Surrogate-model predictions

Within ML-predicted HSE06, arsenic substituting for oxygen paired with a Ni_i interstitial in monoclinic HfO2 [P21/c] is found to have a binding energy of the neutral pair of 1.93 eV.
Within surrogate HSE06, a complex of W on the Ga sublattice and Be at a site normally held by Ga at nearest-neighbour separation in wurtzite GaN is found to have a fixed-charge binding energy for Be_Ga(-1) + W_Ga(+1) → Be_Ga–W_Ga(0) of 0.59 eV.